Estimates from a network trained on simulations (not simulated directly).

ML-DFT (r2SCAN) gives Ba2TiPt4Ga3 [P-4m2] a ρ·λ of 22.6 ×10⁻¹⁶ Ω m². ML-DFT (r2SCAN) gives Ba2PtAl3Si4 [No. 115] a ρ·λ of 23.8 ×10⁻¹⁶ Ω m². ML-DFT (r2SCAN) gives HfZrCoRh [F-43m] a ρ·λ of 12.6 ×10⁻¹⁶ Ω m². ML-DFT (r2SCAN) gives Ge7Ru7Pt5Au10 [P4/nmm] a ρ·λ of 16.7 ×10⁻¹⁶ Ω m². ML-DFT (r2SCAN) predicts that NbGaEr [No. 107] has a ρ·λ of 16.8 ×10⁻¹⁶ Ω m². ML-DFT (r2SCAN) predicts that Na2LaMn3AlN5 [No. 10] has a ρ·λ of 57.3 ×10⁻¹⁶ Ω m². ML-DFT (r2SCAN) predicts that Sr9V4 [No. 87] has a ρ·λ of 62.3 ×10⁻¹⁶ Ω m². ML-DFT (r2SCAN) predicts that Zn4Ga2NiRh2 [No. 1] has a ρ·λ of 14.7 ×10⁻¹⁶ Ω m². ML-DFT (r2SCAN) gives CuBa2Ga3 [Fddd] a ρ·λ of 27.8 ×10⁻¹⁶ Ω m². ML-DFT (r2SCAN) gives VAlB [Pmma] a ρ·λ of 15.8 ×10⁻¹⁶ Ω m². ML-DFT (r2SCAN) predicts that NiCuCoAl [No. 99] has a ρ·λ of 11.9 ×10⁻¹⁶ Ω m². ML-DFT (r2SCAN) gives Ca8Rh16Al31 [No. 8] a ρ·λ of 23.5 ×10⁻¹⁶ Ω m². ML-DFT (r2SCAN) gives PtSi [P63/mmc] a ρ·λ of 9.3 ×10⁻¹⁶ Ω m². ML-DFT (r2SCAN) gives Ba3ZrZn10Re2 [No. 14] a ρ·λ of 35.5 ×10⁻¹⁶ Ω m². ML-DFT (r2SCAN) predicts that HfMo2Ba2 [No. 127] has a ρ·λ of 24.4 ×10⁻¹⁶ Ω m². ML-DFT (r2SCAN) gives MnNiP2 [No. 31] a ρ·λ of 19.7 ×10⁻¹⁶ Ω m². ML-DFT (r2SCAN) predicts that Sc4Si2N [No. 11] has a ρ·λ of 32.1 ×10⁻¹⁶ Ω m². ML-DFT (r2SCAN) predicts that HgAuTe2 [No. 166] has a ρ·λ of 12.7 ×10⁻¹⁶ Ω m². ML-DFT (r2SCAN) gives Ag5Rh6P [No. 71] a ρ·λ of 12.4 ×10⁻¹⁶ Ω m². ML-DFT (r2SCAN) gives CaMn5Co2Sb6 [No. 4] a ρ·λ of 51.5 ×10⁻¹⁶ Ω m². ML-DFT (r2SCAN) predicts that VIr5Si4 [No. 123] has a ρ·λ of 16.6 ×10⁻¹⁶ Ω m². ML-DFT (r2SCAN) gives Ca3TaMg8 [No. 160] a ρ·λ of 23.8 ×10⁻¹⁶ Ω m². ML-DFT (r2SCAN) predicts that Sr4MnIn2Pd [No. 123] has a ρ·λ of 23.2 ×10⁻¹⁶ Ω m². ML-DFT (r2SCAN) predicts that SiTi2PtN [No. 123] has a ρ·λ of 13.3 ×10⁻¹⁶ Ω m². ML-DFT (r2SCAN) gives Ni3In [No. 123] a ρ·λ of 11.4 ×10⁻¹⁶ Ω m². ML-DFT (r2SCAN) gives Mg2Ni6H [No. 123] a ρ·λ of 14.0 ×10⁻¹⁶ Ω m². ML-DFT (r2SCAN) gives NbMgIn2 [No. 194] a ρ·λ of 20.0 ×10⁻¹⁶ Ω m². ML-DFT (r2SCAN) gives Ca2Al4ZnIr3Au [Imm2] a ρ·λ of 16.2 ×10⁻¹⁶ Ω m². ML-DFT (r2SCAN) gives SrZn12 [No. 46] a ρ·λ of 15.1 ×10⁻¹⁶ Ω m². ML-DFT (r2SCAN) predicts that CuTb2S4 [Fd-3m] has a ρ·λ of 31.3 ×10⁻¹⁶ Ω m². ML-DFT (r2SCAN) predicts that NpCrNiBi3B2 [No. 164] has a ρ·λ of 24.0 ×10⁻¹⁶ Ω m². ML-DFT (r2SCAN) predicts that Sr4La3InCo3Ir2 [No. 225] has a ρ·λ of 38.6 ×10⁻¹⁶ Ω m².